Estimates for ideal, clean interfaces

* hexagonal YbSi₂(112̄0) on tetragonal LaOF(101): estimated r²SCAN+rVV10 (remark: this method failed a lab check: work of separation) work of separation 1.18 J m-2
* Al(001) on B-ended MgB2(10−14) (aluminium diboride structure): estimated r²SCAN+rVV10 (remark: this method has passed no lab check, and failed one on pairs that react) work of separation 1.77 J m-2
* rhombohedral KPrO₂(0001) on tetragonal PtS(100): estimated r²SCAN+rVV10 work of separation 1.03 J m-2
* Pm-3m AuZn(100) on C2/m CuAl(001): estimated r²SCAN+rVV10 work of separation 2.77 J m-2
* tetragonal MoO₂(001) on tetragonal Ba₂PbO₄(001): estimated r²SCAN+rVV10 (remark: this method failed a lab check: work of separation) work of separation 1.43 J m-2
* tetragonal CuBSe₂(101) on tetragonal Cu₂ZnGeS₄(001): estimated r²SCAN+rVV10 work of separation 0.76 J m-2
* cubic Pb(110) on hexagonal TiB₂(101̄1): estimated r²SCAN+rVV10 work of separation 1.49 J m-2
* Fm-3m Pd(110) on Fddd TiSi2(001): estimated r²SCAN+rVV10 work of separation 4.24 J m-2